Rough figures, taken from calculations and perturbed at random.

When Bi substituting for N at the In0.25Ga0.75N/GaN(0001) heterointerface (areal density 2.85 × 10¹⁴ cm⁻²) is treated with approximate r²SCAN, the impurity segregation energy (interface minus bulk GaN) is -0.71 eV.
Approximate r²SCAN impurity segregation energy (interface minus bulk In0.5Ga0.5As) for Mg_Ga or Mg_In at the In0.5Ga0.5As/InP(001) interface (areal density 0.72 × 10¹⁴ cm⁻²): about 0.03 eV.
The approximate HSE data give the impurity energy at the interface relative to the Ge interior for Bi in place of Ge or Si at the interface of Ge on Si(110) (1.59×10¹⁴ per cm²) as about 0.0 eV.
In this work, the impurity segregation energy (interface minus bulk GaSb) for InAs on GaSb(001) with H incorporated interstitially at the interface (areal density 1.33 × 10¹⁴ cm⁻²) at the approximate r²SCAN level is -0.1 eV.
